Compound & Method & Remark & Modulus of elasticity in tension [GPa] \\
\hline
a-As0.1Sb0.08Se0.17S0.65 & ML-r2SCAN+rVV10 & a learned potential made the glass & 12.6 \\
amorphous zirconium scandium oxynitride (Sc/(Zr+Sc) = 0.26, N/(N+O) = 0.21) & ML-r2SCAN+rVV10 & a learned potential made the glass & 146 \\